Approximate values from a learned model for real and hypothetical materials (not calculations).

Q: What does ML-HSE06+SOC give for the InAsSb (Sb fraction 0.25)–HgMgSe (Hg fraction 0.375) heterointerface, coherently strained to (001)-oriented InAs (remark: this method failed a lab check)?
A: The hole barrier from the first layer into the second is 1.18 eV.

Q: What does ML-r²SCAN+rVV10 give for Mg$_2$Al$_2$Se$_5$ in bilayer form (remark: this method failed a lab check)?
A: The work of separation is 0.239 J/m².

Task: estimate the ML-r²SCAN result for Zn6TiO8 in Fm-3m.
Answer: shear modulus 66 GPa

Q: What does ML-r²SCAN+rVV10 with HSE06 band edges give for the AlGaN$_2$(010) [wurtzite (10-10)]/CuGaSe$_2$(101) heterojunction, coincidence cell 2?
A: The valence offset (film less substrate) is -1.53 eV.

Task: estimate the ML-r²SCAN result for La3O3(PO4) in P2/m.
Answer: mean lattice thermal conductivity with one isotope of each element at 300 K by the Boltzmann equation in r2SCAN 2.17 W/(m K)

Task: estimate the ML-r²SCAN result for the interface between crystalline HfPdNb$_2$ and a-ZrO$_2$ (remark: a learned potential made the glass; this method failed a lab check).
Answer: effective work function 3.72 eV

Task: estimate the ML-HSE06 result for triclinic CaGe$_2$F$_6$ in P-1, triclinic.
Answer: electronic permittivity 2.56

Task: estimate the ML-r²SCAN result for Sr3CaCu in P21/m (remark: without LO-TO splitting).
Answer: highest zone-center phonon 166 cm⁻¹

Q: What does ML-r²SCAN give for amorphous K73Ti19W8 oxide (remark: a learned potential made the glass)?
A: The static dielectric constant is 9.9.

Q: What does ML-r²SCAN+rVV10 give for non-crystalline Zr$_{0.5}$Si$_{0.3}$Nb$_{0.2}$O$_{2.1}$ (remark: a learned potential made the glass)?
A: The density is 4.31 g/cm³.

Task: estimate the ML model of a learned potential result for amorphous Si49Y41Ti10 oxynitride with 17% N.
Answer: density 3.82 g/cm³

Task: estimate the ML-HSE06+SOC result for InAs0.9375Sb0.0625/Al0.0625Ga0.9375Sb on GaSb(110) (remark: this method failed a lab check).
Answer: hole barrier from the first layer into the second -0.50 eV

Task: estimate the ML-r²SCAN result for the (001) surface of TiTaB2 in Amm2.
Answer: adsorption energy of F by r2SCAN -2.55 eV

Q: What does ML-r²SCAN and r²SCAN+rVV10 give for orthorhombic Ac$_2$NI$_2$Cl in Ibam, orthorhombic?
A: The electronic permittivity is 4.77.

Task: estimate the ML-r²SCAN, averaged at 300 K, over all directions result for cubic Sn$_3$MoN$_6$ (tin molybdenum nitride) in Ia-3, cubic.
Answer: mean hole mass 1.28 mₑ

Q: What does ML-r²SCAN+rVV10 with HSE06 band edges give for O$_{i}$ in rhombohedral Ca$_2$Al$_8$WO$_{17}$ (calcium aluminum tungsten oxide) in R-3, rhombohedral (remark: further charges may be stable)?
A: The transition level above valence band (0/-1) is 2.78 eV.